Estimated by a model fitted to DFT

{"compound": "tetragonal FePd(001)/tetragonal Ni₂B(110) interface", "method": "ML-predicted r²SCAN+rVV10", "work of separation [J m⁻²]": 4.8}
{"compound": "tetragonal V₃B₂(110)/cubic TiNiSn(110) interface", "method": "ML-predicted r²SCAN+rVV10", "remark": "this method failed a lab check: work of separation", "work of separation [J m⁻²]": 4.6}
{"compound": "rhombohedral YI₃(0001)/NaCl-type LiI(111) interface", "method": "ML-predicted r²SCAN+rVV10", "work of separation [J m⁻²]": 0.2}
{"compound": "hexagonal PdTe(10-10)/orthorhombic InGaN₂(010) [wurtzite (10-10)] interface", "method": "ML-predicted r²SCAN+rVV10", "remark": "this method failed a lab check: work of separation", "work of separation [J m⁻²]": 1.3}
{"compound": "PbWO₄(001) with a Nb(110) overlayer", "method": "ML-predicted r²SCAN+rVV10", "remark": "this method failed a lab check: a work of adhesion's change between two substrates", "work of separation [J m⁻²]": 1.8}
{"compound": "body-centered cubic Mo(111)/cubic MgPd(100) interface", "method": "ML-predicted r²SCAN+rVV10", "work of separation [J m⁻²]": 3.8}
{"compound": "high-temperature hexagonal BaAl₂O₄(0001)/cubic InAs(111)A interface", "method": "ML-predicted r²SCAN+rVV10", "work of separation [J m⁻²]": 1}
{"compound": "tetragonal TiSb₂(112)/cubic LaRh₂(111) interface", "method": "ML-predicted r²SCAN+rVV10", "work of separation [J m⁻²]": 3}
{"compound": "face-centered cubic Th(111)/tetragonal Ti₂N(111) interface", "method": "ML-predicted r²SCAN+rVV10", "work of separation [J m⁻²]": 2.9}
{"compound": "orthorhombic Pt₂Ge₃(001)/cubic RbBr(100) interface", "method": "ML-predicted r²SCAN+rVV10", "remark": "this method failed a lab check: work of separation", "work of separation [J m⁻²]": 0.3}
{"compound": "antifluorite Ir₂P(111)/orthorhombic CsS(010) interface", "method": "ML-predicted r²SCAN+rVV10", "remark": "this method failed a lab check: work of separation", "work of separation [J m⁻²]": 1}
{"compound": "NaCl-type TbAs(100)/monoclinic Ga₂O₃(100) interface", "method": "ML-predicted r²SCAN+rVV10", "remark": "this method failed a lab check: work of separation", "work of separation [J m⁻²]": 0.7}
{"compound": "orthorhombic BaNb₂O₆(001)/cubic LaN(100) interface", "method": "ML-predicted r²SCAN+rVV10", "work of separation [J m⁻²]": 1.8}
{"compound": "SrHfO₃(001) with a Be(0001) overlayer", "method": "ML-predicted r²SCAN+rVV10", "remark": "this method failed a lab check: a work of adhesion's change between two substrates", "work of separation [J m⁻²]": 1.4}
{"compound": "P-3m1 Ni2In3(0001) on P21/m PbTi3O7(001)", "method": "ML-predicted r²SCAN+rVV10", "remark": "this method failed a lab check: work of separation", "work of separation [J m⁻²]": 0.9}
{"compound": "hexagonal YCu₅(10-10)/ε-Ni₃N(11-21) interface", "method": "ML-predicted r²SCAN+rVV10", "work of separation [J m⁻²]": 3.7}